# Approximate values from a learned model for known or invented materials (not first-principles results)

- GaSb/GaAs0.1875Sb0.8125 on InAs0.25P0.75(001): ML-HSE06 + spin-orbit coupling (remark: this method failed a lab check) barrier height for holes going from GaSb to GaAs0.1875Sb0.8125 0.15 eV